Estimates from a network trained on simulations for real and hypothetical materials

When the (311) surface of TaNiB (Pmma) is calculated with ML-r2SCAN, the r2SCAN-calculated hydrogen adsorption energy ΔE_H is -1.03 eV.
When the (31-1) surface of Sc2Hf2N3 (C2/m) is calculated with an ML model of the study of adsorption in HSE06 (starting from r2SCAN's structures), the oxygen adsorption energy calculated with the HSE06 hybrid functional is -3.01 eV.
When the (0001) surface of ZrCo3B2 (R-3m) is calculated with ML-r2SCAN, the ΔE_ads(OH) at the r²SCAN level is -1.80 eV.
We ran an ML model of the study of adsorption in HSE06+D4 (starting from r2SCAN's structures) on the (10-10) surface of GaSc3Al2 (P63/mmc) and found that its HSE06-D4 Ead of H is -0.98 eV.
We ran ML-RPBE on the (11-23) surface of W3Te4 (P63/mmc) and found that its O adsorption energy (RPBE) is 0.44 eV.
We ran ML-r2SCAN on the (111) surface of Pt3N (Pm-3m) and found that its ΔE_ads(CH3) at the r²SCAN level is 0.11 eV.
We ran an ML model of the study of adsorption in HSE06 (starting from r2SCAN+rVV10's structures) on the (010) surface of NiNb2N4 (P2/c) and found that its sulfur adsorption energy calculated with the HSE06 hybrid functional is -0.27 eV.
We ran an ML model of the study of adsorption in HSE06 (starting from r2SCAN's structures) on the (001) surface of AlCu (P4/nmm) and found that its fluorine adsorption energy calculated with the HSE06 hybrid functional is -1.26 eV.
When the (10-11) surface of Ba2SmMgN3 (P3m1) is calculated with an ML model of the study of adsorption in HSE06 (starting from r2SCAN's structures), the oxygen adsorption energy calculated with the HSE06 hybrid functional is -0.25 eV.
We ran an ML model of the study of adsorption in HSE06 (starting from r2SCAN's structures) on the (210) surface of FeHfAl (Pnma) and found that its energy of adsorption of H2O from the Heyd–Scuseria–Ernzerhof (HSE06) functional is -0.93 eV.
We ran ML-RPBE on the (102) surface of V2Pd (Fmmm) and found that its RPBE-calculated adsorption energy E_ads for CH3 is 0.10 eV.
When the (110) surface of MgAu (Pm-3m) is calculated with ML-r2SCAN, the ΔE_ads(CO) at the r²SCAN level is -0.44 eV.
When the (100) surface of PdSb2 (Pa-3) is calculated with ML-RPBE, the RPBE-calculated adsorption energy E_ads for OOH is 3.82 eV.
When the (201) surface of Hf2TiRu (P4/mmm) is calculated with an ML model of the study of adsorption in HSE06 (starting from r2SCAN's structures), the oxygen adsorption energy calculated with the HSE06 hybrid functional is -3.33 eV.
We ran ML-RPBE on the (20-21) surface of Ti2Ta2AlC3 (P63mc) and found that its RPBE-calculated adsorption energy E_ads for NH is -1.26 eV.
We ran ML-RPBE on the (110) surface of Sc2TcSi2 (P4/mbm) and found that its O adsorption energy (RPBE) is -2.27 eV.
When the (110) surface of W4Nb2Ni5 (C2/m) is calculated with an ML model of the study of adsorption in HSE06+D4 (starting from r2SCAN's structures), the HSE06-D4 Ead of O is -2.09 eV.
When the (120) surface of Zn4SiS6 (Cc) is calculated with ML-RPBE, the N adsorption energy (RPBE) is 1.99 eV.
We ran ML-BEEF-vdW, on RPBE's structures on the (11-1) surface of AlCuSn2Pd (C2) and found that its S adsorption energy (BEEF-vdW) is -1.04 eV.
When the (110) surface of OBi (Pm-3m) is calculated with ML-RPBE, the RPBE-calculated adsorption energy E_ads for OH is 0.39 eV.
We ran ML-r2SCAN on the (100) surface of Cr2FeCo9 (P4/mmm) and found that its r2SCAN-calculated hydrogen adsorption energy ΔE_H is -0.80 eV.
We ran ML-RPBE on the (010) surface of Mg3Ag (Cmcm) and found that its O adsorption energy (RPBE) is -1.65 eV.
We ran ML-RPBE on the (121) surface of CHf4 (I4/m) and found that its RPBE-calculated adsorption energy E_ads for OH is -2.37 eV.
We ran ML-RPBE on the (111) surface of BaLaGaO4 (Pca21) and found that its O adsorption energy (RPBE) is 1.48 eV.